# Predictions of a model fitted to DFT for known or invented materials (not simulated directly)

Calculations on SrCaPbZr3O9 (space group Pnma) with ML-r2SCAN yield an energy of formation of -3.30 eV/atom. With ML-PBEsol, we obtain for Ac5Dy5Pd8S2 (space group Immm) an energy of formation of -1.01 eV/atom. With ML-r2SCAN, we obtain for Au2AgSn (space group Fmm2, orthorhombic) an energy of formation of -0.02 eV/atom. With ML-HSE06, we obtain for Zn6SnS8 (space group Cmmm, orthorhombic) an energy of formation of -0.74 eV/atom. Calculations on Y5Te6RuAu3 (space group P-4m2, tetragonal) with ML-r²SCAN+rVV10 yield an energy of formation of -1.14 eV/atom. With ML-r2SCAN, we obtain for Ge2PdO6 (space group Pmmm) an energy of formation of -1.35 eV/atom. Calculations on Ca4NiBi (space group Immm, orthorhombic) with ML-r2SCAN yield an energy of formation of -0.42 eV/atom. With ML-r2SCAN, we obtain for Nb4V6CrRu (space group R-3m, rhombohedral) an energy of formation of -0.12 eV/atom. Calculations on Be2SiGe5Te9 (space group P-1) with ML-r²SCAN+rVV10 yield an energy of formation of -0.09 eV/atom. With ML-r2SCAN, we obtain for Gd4Ga24PdPt3 (space group Pc) an energy of formation of -0.52 eV/atom. With ML-r²SCAN+U, we obtain for magnesium metavanadate (space group C2/m, monoclinic) an energy of formation of -2.54 eV/atom. Calculations on Au2CdP8 (space group P2_1/m, monoclinic) with ML-r2SCAN yield an energy of formation of -0.11 eV/atom. With ML-r2SCAN, we obtain for CaTaO3 (space group P4/mbm) an energy of formation of -3.08 eV/atom. Calculations on Y2TiRh4B3 (space group P-4m2, tetragonal) with ML-r2SCAN yield an energy of formation of -0.80 eV/atom. With ML-r2SCAN, we obtain for Sr2Rh2Si (space group C2/c, monoclinic) an energy of formation of -0.65 eV/atom. Calculations on Zr10Ta4Nb6Hg10N15 (space group Pm) with ML-r2SCAN yield an energy of formation of -1.16 eV/atom.